Predictions of a model fitted to DFT for possibly hypothetical materials (not simulated directly).

## Ga4GeS4 [Pa-3, #205]
ML-HSEsol results
remark: without LO-TO splitting
highest zone-center phonon: 384 cm⁻¹

## bismuth manganese sulfide Bi4MnS7 [Cm, #8]
ML-r2SCAN meta-GGA results
remark: without LO-TO splitting
highest zone-center phonon: 298 cm⁻¹

## K3Y3TeS8 [R-3m]
ML-r2SCAN meta-GGA results
remark: without LO-TO splitting
highest zone-center phonon: 294 cm⁻¹

## Sn4TeO7 [Cm, #8]
ML-HSE06 hybrid DFT results
remark: without LO-TO splitting
highest zone-center phonon: 715 cm⁻¹

## Cd2SeS [I-42d, #122]
ML-r2SCAN+rVV10 results
remark: without LO-TO splitting
highest zone-center phonon: 277 cm⁻¹

## calcium palladium antimonide CaPdSb2 [P4/nmm, #129]
ML-r2SCAN+rVV10 results
remark: without LO-TO splitting
highest zone-center phonon: 198 cm⁻¹

## NaBeAsO4 [I-4]
ML-r2SCAN+D4 results
remark: without LO-TO splitting
highest zone-center phonon: 927 cm⁻¹

## MgV2O6 [C2/m]
ML-r2SCAN meta-GGA results
remark: without LO-TO splitting
highest zone-center phonon: 969 cm⁻¹

## calcium tantalum oxide Ca5Ta4O15 [P-3c1, #165]
ML-r2SCANh results
remark: without LO-TO splitting
highest zone-center phonon: 901 cm⁻¹

## Li7Nb7MoO24 [R3]
ML-r2SCANh results
remark: without LO-TO splitting
highest zone-center phonon: 931 cm⁻¹

## BaPd2Al2O7 [R32]
ML-r2SCAN meta-GGA results
remark: without LO-TO splitting
highest zone-center phonon: 873 cm⁻¹

## CoFeO(AsO4) [Pnma, #62]
ML-r2SCAN+U results
remark: without LO-TO splitting
highest zone-center phonon: 910 cm⁻¹

## RaSn2Cl3F15 [P21/c, #14]
ML-r2SCAN meta-GGA results
remark: without LO-TO splitting
highest zone-center phonon: 706 cm⁻¹

## Ag3Mo2O6F3 [P63/mmc]
ML-r2SCAN meta-GGA results
remark: without LO-TO splitting
highest zone-center phonon: 927 cm⁻¹

## Sr6ZnSi3O13 [P21/m, #11]
ML-r2SCAN meta-GGA results
remark: without LO-TO splitting
highest zone-center phonon: 999 cm⁻¹

## Lu4Sc3NbSb8Pt8 [P-4m2]
ML-r2SCAN meta-GGA results
remark: without LO-TO splitting
highest zone-center phonon: 243 cm⁻¹

## HgGeS [P3m1]
ML-r2SCAN+rVV10 results
remark: without LO-TO splitting
highest zone-center phonon: 370 cm⁻¹

## Ca2BN2H [I4/mmm, #139]
ML-r2SCAN meta-GGA results
remark: without LO-TO splitting
highest zone-center phonon: 2066 cm⁻¹

## Ti4Pb8N6O15 [I-4m2, #119]
ML-r2SCAN meta-GGA results
remark: without LO-TO splitting
highest zone-center phonon: 1098 cm⁻¹

## Ca12HfGeO16 [Fm-3m, #225]
ML-r2SCAN meta-GGA results
remark: without LO-TO splitting
highest zone-center phonon: 590 cm⁻¹

## rubidium protactinium fluoride Rb2PaF6 [P42/mnm, #136]
ML-r2SCAN meta-GGA results
remark: without LO-TO splitting
highest zone-center phonon: 508 cm⁻¹

## barium molybdenum oxide Ba3MoO6 [R-3, #148]
ML-r2SCANh results
remark: without LO-TO splitting
highest zone-center phonon: 751 cm⁻¹

## Sr6CaSn(BO3)6 [R-3, #148]
ML-r2SCAN meta-GGA results
remark: without LO-TO splitting
highest zone-center phonon: 1345 cm⁻¹

## aluminum tin selenide Al4SnSe7 [Pc, #7]
ML-r2SCAN+rVV10 results
remark: without LO-TO splitting
highest zone-center phonon: 432 cm⁻¹

## FeTe(BO3)2 [P-1, #2]
ML-r2SCAN+U results
remark: without LO-TO splitting
highest zone-center phonon: 1338 cm⁻¹

## SrCa3Se2S2 [P4/mmm]
ML-r2SCANh results
remark: without LO-TO splitting
highest zone-center phonon: 269 cm⁻¹

## BaB2S4 [Cmcm]
ML-r2SCAN+rVV10 results
remark: without LO-TO splitting
highest zone-center phonon: 887 cm⁻¹

## Y6Hf4ScO15F7 [P-3m1, #164]
ML-r2SCAN+rVV10 results
remark: without LO-TO splitting
highest zone-center phonon: 747 cm⁻¹

## MgSc2B4O10 [P21/c, #14]
ML-r2SCAN meta-GGA results
remark: without LO-TO splitting
highest zone-center phonon: 1211 cm⁻¹

## hafnium tin oxide HfSn2O6 [P-31m, #162]
ML-r2SCAN meta-GGA results
remark: without LO-TO splitting
highest zone-center phonon: 718 cm⁻¹

## Y3SbO7 [C2, #5]
ML-r2SCAN meta-GGA results
remark: without LO-TO splitting
highest zone-center phonon: 761 cm⁻¹

## strontium iron niobium oxide Sr2FeNbO6 [P21/c, #14]
ML-r2SCAN+U results
remark: without LO-TO splitting
highest zone-center phonon: 827 cm⁻¹